Within ML-r2SCAN with hybrid band edges, a Dy0.8Ba0.2O1.02N0.25/4H-SiC stack (remark: a learned potential made the glass; this method failed a lab check; 4f levels left out) is found to have a conduction band offset (barrier for electrons) of -0.23 eV. a P0.9Ta0.1O2.5/indium phosphide stack was studied in ML-r2SCAN with hybrid band edges (remark: a learned potential made the glass; this method failed a lab check), where its conduction band offset (barrier for electrons) equals 4.27 eV. Within ML-r2SCAN with hybrid band edges, a Sn0.8La0.2O1.9/1L molybdenum disulfide stack (remark: a learned potential made the glass; this method failed a lab check) is found to have a conduction band offset (barrier for electrons) of -0.46 eV. a B0.6Sm0.4O1.5/4H-SiC stack was studied in ML-r2SCAN with hybrid band edges (remark: a learned potential made the glass; this method failed a lab check; 4f levels left out), where its conduction band offset (barrier for electrons) equals 1.60 eV. an aluminum phosphate/1L tungsten diselenide stack was studied in ML-r2SCAN with hybrid band edges (remark: a learned potential made the glass; this method failed a lab check), where its conduction band offset (barrier for electrons) equals 1.97 eV. Within ML-r2SCAN with hybrid band edges, a Si0.6Al0.4O0.72N0.72/1L tungsten diselenide stack (remark: a learned potential made the glass; this method failed a lab check) is found to have a conduction band offset (barrier for electrons) of 1.46 eV. Within ML-r2SCAN with hybrid band edges, a Ge2Nb2O9/gallium antimonide stack (remark: a learned potential made the glass; this method failed a lab check) is found to have a conduction band offset (barrier for electrons) of 1.12 eV. Within ML-r2SCAN with hybrid band edges, a Zr0.3Ti0.7O2/4H-SiC stack (remark: a learned potential made the glass; this method failed a lab check) is found to have a conduction band offset (barrier for electrons) of -0.32 eV. Within ML-r2SCAN with hybrid band edges, a Sr0.8Zr0.2O1.2/4H-SiC stack (remark: a learned potential made the glass; this method failed a lab check) is found to have a conduction band offset (barrier for electrons) of -0.40 eV. a Nb2Ti2O9/germanium stack was studied in ML-r2SCAN with hybrid band edges (remark: a learned potential made the glass; this method failed a lab check), where its conduction band offset (barrier for electrons) equals 1.08 eV. Within ML-r2SCAN with hybrid band edges, a gallium oxide/InAlAs2 stack (remark: a learned potential made the glass; this method failed a lab check) is found to have a conduction band offset (barrier for electrons) of -0.37 eV. a La0.7Si0.3O1.65/4H-SiC stack was studied in ML-r2SCAN with hybrid band edges (remark: a learned potential made the glass; this method failed a lab check), where its conduction band offset (barrier for electrons) equals 1.24 eV. Within ML-r2SCAN with hybrid band edges, a Si0.9Ga0.1O1.42N0.35/gallium arsenide stack (remark: a learned potential made the glass; this method failed a lab check) is found to have a conduction band offset (barrier for electrons) of 3.11 eV. amorphous La0.7B0.3O1.5 on InGaAs2 was studied in ML-r2SCAN with hybrid band edges (remark: a learned potential made the glass; this method failed a lab check), where its conduction band offset (barrier for electrons) equals 3.16 eV. Within ML-r2SCAN with hybrid band edges, amorphous Si0.8Hf0.2O2 on GaP (remark: a learned potential made the glass; this method failed a lab check) is found to have a conduction band offset (barrier for electrons) of 3.06 eV. Within ML-r2SCAN with hybrid band edges, an Al0.9Ta0.1O1.6/silicon stack (remark: a learned potential made the glass; this method failed a lab check) is found to have a conduction band offset (barrier for electrons) of 1.55 eV.